Q: What does ML-r2SCAN+rVV10 give for Tb3C2Bi3 (P63/mcm)?
A: The Young's modulus of elasticity is 67 GPa.

Q: What does ML-DFT (r2SCAN) give for Lu6Mg3FeTe12S2 (P-4m2)?
A: The Young's modulus of elasticity is 46.4 GPa.

Q: What does ML-DFT (r2SCAN) give for BaFeGaGe (P4/nmm)?
A: The Young's modulus of elasticity is 47.0 GPa.

Task: estimate the ML-DFT (r2SCAN) result for KCrO3 (Pm-3m).
Answer: Young's modulus of elasticity 151 GPa

Task: estimate the ML-r2SCAN+rVV10 result for ThO (R-3m).
Answer: Young's modulus of elasticity 172 GPa

Task: estimate the ML-DFT (PBEsol) result for Sc3Co7N2 (P-31c).
Answer: Young's modulus of elasticity 209 GPa

Task: estimate the ML-DFT (r2SCAN) result for KFe2AsC (Cmcm).
Answer: Young's modulus of elasticity 90 GPa

Task: estimate the ML-r2SCAN+rVV10 result for ScSnSe3 (P-31m).
Answer: Young's modulus of elasticity 37.7 GPa

Task: estimate the ML-DFT (r2SCAN) result for SrCaMoTe4 (Pbam).
Answer: Young's modulus of elasticity 36.0 GPa

Task: estimate the ML-DFT (r2SCAN) result for PrBGa (Pnma).
Answer: Young's modulus of elasticity 152 GPa

Q: What does ML-r2SCAN+rVV10 give for KHfS2F (Pnma)?
A: The Young's modulus of elasticity is 70 GPa.

Q: What does ML-r2SCAN+rVV10 give for Mg2CaSb6 (I4122)?
A: The Young's modulus of elasticity is 44.0 GPa.